HfTi4Rh5 in P4/mmm by ML-r2SCAN => interband part of Im ε(ω) at a photon energy of 0.5 eV 72
HgSbPtC8F22 in I41/a by ML-r2SCAN => stiffness coefficient c13 9 GPa
Ca3Fe2F12 in P-1 by ML-r²SCAN+U => stiffness coefficient c33 108 GPa
Rh4Cu3Ga2 in P-3m1 by ML-r2SCAN => Fermi velocity vF (rms) 4.7 ×10⁵ m/s
BaZnAs2O7 in P21/c by ML-r2SCAN => vibrational free energy F_vib at T = 200 K 54 meV per atom
V3SeI3Br4 in P1 by ML-r²SCAN+U+rVV10 => m*_DOS (electrons) 6 m0
Ca3O2(OH)2 in I-4 by ML-HSE06 => estimated direct gap Eg^dir 5.7 eV
Sr2Ni6Mo2IrO14 in P2_1, (001) face by ML-r²SCAN+U => azimuthally averaged tensile surface stress -0.2 N/m
Co3In2Se2 in R-3m by ML-r2SCAN => interband part of Im ε(ω) at a photon energy of 1.5 eV 20
W4Ni3Rh in P4/mmm by ML-r2SCAN => volume dependence of the magnetic moment, ∂ln m/∂ln V 6.9
xenotime ErPO4, Fe incorporated on the Er sublattice, in the growth that favours it most by ML-r²SCAN with HSE06 band edges (remark: further charges may be stable) => formation energy at the VBM for charge state +2 1.3 eV
Li4FeCu2Mo2O12 in C2/m by ML-r²SCAN+U shifted to the HSE06 gap => direct-transition absorption onset at α = 1 × 10⁴ cm⁻¹ 2.0 eV
YHBrCl in R3m by ML-r²SCAN+rVV10 => hole eff. mass (ab plane) 1.5 m0
Sc3AsS2 in C2/m by ML-r2SCAN => compressional wave velocity 6.7 km/s
LaCuAl3 in Cmcm by ML-r2SCAN => mass density 4.8 g/cc
Sr5La5Ga7Au4 in P4/mmm by ML-r2SCAN => ωp,min 1.5 eV
Ba3Ti9ZnSi2Bi14 in P4/nmm by ML-r²SCAN+rVV10 => interband part of Im ε(ω) at a photon energy of 0.5 eV 29
Ga2AgSbPd16Rh in C2/m by ML-r2SCAN => DOS(EF) (with SOC) 0.8 per eV per atom
C12H13P3O6 in P1 by ML-r²SCAN+SOC => r2SCAN+SOC band gap 4.1 eV
MgPdPtGa in P3m1 by ML-r2SCAN => plasmonic quality factor −ε1/ε2 at 633 nm 0.9
Na4EuSi2Se6 in C2 by ML-r²SCAN+rVV10 => cohesive energy of the solid 3.8 eV atom⁻¹
C14H10N2As4PdS4 in P-1 by ML-r²SCAN+rVV10 => stiffness coefficient c12 9 GPa
Ca2NCl in R-3m by ML-r²SCAN shifted to the HSE06 gap => constringence 16
RhAl2 in P4/nmm by ML-r2SCAN => minimum principal-axis bare plasma energy ħω_p,min 3.9 eV